Formula, Functional, Grain boundary segregation free energy [eV]
Al with As in solid solution (450 K), ML-r²SCAN, -0.50
Be in W at 450 K, ML-r²SCAN, -1.85
Cu with Tl in solid solution (700 K), ML-r²SCAN, -0.73
Al with Y in solid solution (550 K), ML-r²SCAN, -0.93
Ag with Fe in solid solution (900 K), ML-r²SCAN, -0.10
Ni with I in solid solution (700 K), ML-r²SCAN, -1.31
Mo with Mn in solid solution (400 K), ML-r²SCAN, -0.44
K in Mo at 500 K, ML-r²SCAN, -2.30
Co with V in solid solution (700 K), ML-r²SCAN, -0.18
Pd with Ca in solid solution (600 K), ML-r²SCAN, -0.56
I in Co at 400 K, ML-r²SCAN, -1.30
Mg in Mo at 600 K, ML-r²SCAN, -0.52
Ag with Hf in solid solution (750 K), ML-r²SCAN, -0.08
Cu with Li in solid solution (900 K), ML-r²SCAN, -0.23
Re in W at 500 K, ML-r²SCAN, -0.59
Cr in Pt at 600 K, ML-r²SCAN, 0.07